Predictions of a model fitted to DFT

ML-HSE06 run on triclinic C11H11F3N2O3S in P-1, triclinic finished: estimated bandgap = 4.37 eV
ML-HSE06 run on Na14Ca5Zr7Te15Se11 in C2/m finished: estimated bandgap = 1.26 eV
ML-HSE06 run on Y2CoSe4 in Pn-3 finished: estimated bandgap = 2.09 eV
ML-HSE06 run on orthorhombic Cs2TiTe3 in Cmcm, orthorhombic finished: estimated bandgap = 1.11 eV
ML-HSE06 run on Mg4Se3S in Pmm2 finished: estimated bandgap = 3.62 eV
ML-HSE06 run on LiNaCeSe3 in P21/m finished: estimated bandgap = 1.69 eV
ML-HSE06 run on rhombohedral Rb2KAu3As2 in R-3m, rhombohedral finished: estimated bandgap = 1.62 eV
ML-HSE06 run on monoclinic K6Er2VBr15 in C2, monoclinic (remark: 4f levels left out) finished: estimated bandgap = 2.90 eV
ML-HSE06 run on trigonal Ni9Si2S2 in P-31m, trigonal finished: estimated bandgap = 0.00 eV
ML-HSE06 run on monoclinic MnFeF5 in C2/c, monoclinic finished: estimated bandgap = 2.82 eV
ML-DD-RSH-CAM with spin-orbit coupling run on monoclinic Rb2Ca2USe6 in C2/m, monoclinic finished: estimated bandgap = 2.63 eV
ML-HSE06 run on monoclinic Ga2Te3 in Cc, monoclinic finished: estimated bandgap = 1.29 eV
ML-HSE06 run on tetragonal Rb4TeO5 in I4, tetragonal finished: estimated bandgap = 3.32 eV
ML-HSE06 run on Fe2Bi2Sb7As3 in R3 finished: estimated bandgap = 0.35 eV
ML-HSE06 run on orthorhombic NpBr2Cl2 in Cmmm, orthorhombic finished: estimated bandgap = 2.63 eV
ML-HSE06 run on LiLa4FeO8 in Cmmm finished: estimated bandgap = 3.56 eV
ML-HSE06 run on C6H5Cl3Se in C2/c finished: estimated bandgap = 3.01 eV
ML-HSE06 run on Cs2CdSnTe4 in C2/c finished: estimated bandgap = 1.39 eV
ML-HSE06 run on monoclinic KFeSi3O8 in Pm, monoclinic finished: estimated bandgap = 4.94 eV
ML-HSE06 run on Mg2Si(P2O7)2 in C2/c finished: estimated bandgap = 7.58 eV
ML-HSE06 run on CaCrF5 in P21/c finished: estimated bandgap = 5.22 eV
ML-HSE06 run on rhombohedral Na3AuTa4O12 in R-3, rhombohedral finished: estimated bandgap = 3.30 eV
ML-HSE06 run on monoclinic HgZnNbN3 in Cc, monoclinic finished: estimated bandgap = 2.35 eV
ML-HSE06 run on trigonal Na2Ba6Nb2O9(PO4)2 in P-3m1, trigonal finished: estimated bandgap = 4.60 eV
ML-HSE06 run on RhPdAl2 in Fm-3m finished: estimated bandgap = 0.00 eV
ML-DD-r²SCANH with spin-orbit coupling run on orthorhombic Cd16Te4Se3S9 in Fdd2, orthorhombic finished: estimated bandgap = 1.64 eV
ML-HSE06 run on monoclinic Rb3WN3 in C2/m, monoclinic finished: estimated bandgap = 2.68 eV
ML-HSE06 run on Ba23PbMo8O48 in P1 finished: estimated bandgap = 2.87 eV
ML-HSE06 run on orthorhombic Ca4Zn5Ag5Ir5Ru5 in Pbcm, orthorhombic finished: estimated bandgap = 0.00 eV
ML-HSE06 run on monoclinic LaMg3(GeN2)2F5 in Cm, monoclinic finished: estimated bandgap = 3.79 eV
ML-HSE06 run on SrLuMn10Cu16 in Pmma finished: estimated bandgap = 0.00 eV
ML-HSE06 run on monoclinic MgSi3 in P2_1/m, monoclinic finished: estimated bandgap = 0.00 eV